A fitted model's guesses for real and hypothetical materials:

ML-r²SCAN run on SiMgYOx glass (Si:Mg:Y = 90:7:3) (remark: a learned potential made the glass) finished: estimated gap with tail states = 4.86 eV
ML-HSE06 run on amorphous As25S4Se51Te20 (remark: a learned potential made the glass) finished: estimated electronic band gap ignoring tail states = 1.83 eV
ML-r²SCAN+D3 run on Ga–Si–Te–Se glass (14 at.% Ga, 13 at.% Si, 59 at.% Te and 14 at.% Se) (remark: a learned potential made the glass) finished: estimated electronic band gap ignoring tail states = 1.14 eV
ML-HSE06 run on SiScAlTaOx glass (Si:Sc:Al:Ta = 81:9:9:1) (remark: a learned potential made the glass) finished: estimated gap with tail states = 5.88 eV
ML-HSE06 run on amorphous Si78Ti11Al11 oxide (remark: a learned potential made the glass) finished: estimated gap with tail states = 4.81 eV
ML-r²SCAN run on amorphous As84Al16 oxynitride with 27% N (remark: a learned potential made the glass) finished: estimated gap with tail states = 2.62 eV
ML-r²SCAN run on amorphous Al45Sb44Ti11 oxynitride with 34% N (remark: a learned potential made the glass) finished: estimated gap with tail states = 2.10 eV
ML-r²SCAN run on Si0.52Al0.33Sr0.15Ox glass (remark: a learned potential made the glass) finished: estimated gap with tail states = 4.46 eV
ML-HSE06 run on amorphous Ga21Ge29Sb10Te33Se7 (remark: a learned potential made the glass) finished: estimated electronic band gap ignoring tail states = 1.50 eV
ML-r²SCAN+D3 run on amorphous Sb32Ge25Ta7Te36 (remark: a learned potential made the glass) finished: estimated electronic band gap ignoring tail states = 1.03 eV
ML-r²SCAN+D3 run on amorphous Sc12Sb15Te55S18 (remark: a learned potential made the glass) finished: estimated electronic band gap ignoring tail states = 1.16 eV
ML-r²SCAN run on amorphous Al52Si48 oxynitride with 33% N (remark: a learned potential made the glass) finished: estimated gap with tail states = 3.46 eV
ML-r²SCAN+D3 run on amorphous Ge6Si6Te88 (remark: a learned potential made the glass) finished: estimated electronic band gap ignoring tail states = 0.93 eV
ML-r²SCAN run on Si0.45Sc0.33Mg0.22Ox glass (remark: a learned potential made the glass) finished: estimated gap with tail states = 4.29 eV
ML-r²SCAN+D3 run on Si–Sb–Te glass (19 at.% Si, 11 at.% Sb and 70 at.% Te) (remark: a learned potential made the glass) finished: estimated electronic band gap ignoring tail states = 1.18 eV
ML-r²SCAN+D3 run on Sb–S glass (28 at.% Sb and 72 at.% S) (remark: a learned potential made the glass) finished: estimated electronic band gap ignoring tail states = 1.41 eV
ML-r²SCAN+D3 run on amorphous Te33Ge15S32Se20 (remark: a learned potential made the glass) finished: estimated electronic band gap ignoring tail states = 1.39 eV
ML-HSE06 run on Ga–Sn–As–Te glass (32 at.% Ga, 11 at.% Sn, 15 at.% As and 42 at.% Te) (remark: a learned potential made the glass) finished: estimated electronic band gap ignoring tail states = 1.60 eV
ML-HSE06 run on amorphous Ge32As28Se40 (remark: a learned potential made the glass) finished: estimated electronic band gap ignoring tail states = 1.79 eV
ML-r²SCAN+D3 run on Ge–As–Te glass (21 at.% Ge, 12 at.% As and 67 at.% Te) (remark: a learned potential made the glass) finished: estimated electronic band gap ignoring tail states = 0.96 eV
ML-HSE06 run on Si–As–Sb–Te–S glass (20 at.% Si, 29 at.% As, 3 at.% Sb, 38 at.% Te and 10 at.% S) (remark: a learned potential made the glass) finished: estimated electronic band gap ignoring tail states = 1.73 eV
ML-HSE06 run on amorphous Ge18Si27Se41Te14 (remark: a learned potential made the glass) finished: estimated electronic band gap ignoring tail states = 2.06 eV
ML-HSE06 run on amorphous Mg64La36 oxide (remark: a learned potential made the glass) finished: estimated gap with tail states = 4.61 eV
ML-r²SCAN run on Si0.6La0.33P0.07Ox glass (remark: a learned potential made the glass) finished: estimated gap with tail states = 4.57 eV